# A fitted model's guesses for materials that may not exist (not first-principles results)

Crystal & Space group & Theory & Vacuum work function [eV] \\
\hline
tetragonal La$_2$YCu (102) & P4mm & ML-DFT (PBEsol) & 3.15 \\
orthorhombic Y$_3$NiB$_7$ (061) & Cmcm & ML-r2SCAN meta-GGA & 3.49 \\